Estimates, from a fitted model

For each compound: ML-estimated stiffness coefficient C44 [GPa]; ML-estimated heat conductivity [W/(m K)]
Al0.32In0.48Co6.32Se0.88 is 75 12.1
Cs3 F6 Sc1 is 10.5 0.87
Ni3In2O0.84Se1.16 is 45.6 9.5
SrTe0.9S0.1 is 19.4 3.31
Mn0.19Co0.81Sb2O4 is 21.7 2.37
Co3GeRh is 83 15.6
Li0.3AlAg0.7Se2 is 20.8 0.67
Mo3Sb5.79Te1.21 is 72 3.81
C0.99B0.01 (Fd-3m) is 560 1576
O4 Pt1 Ti1 is 98 12.3
Si0.83Ge0.17 is 66 42.3
Ge2Rh is 55 15.2
Ag1 Bi2 F9 Ge1 is 17.8 0.58
Sb7 V3 (Im-3m, #229) is 31.4 3.30
C1 O3 Sc1 is 47.1 8.9
Ba2 Co4 Ge2 Mn1 is 27.2 2.44
Al1.23Pt2.77 is 90 12.8
Mo1 Pd1 Ta1 is 80 35.0
Eu0.08La0.92 is 17.2 7.5
Si1 Zn1 is 41.6 18.4
YbPS0.32O3.68 is 62 4.22
Bi1 Cl6 Li1 Rb2 is 10.0 0.438
ErTi0.9Nb0.1O3 is 73 2.65
K10Sm3BrCl18 is 7.5 0.89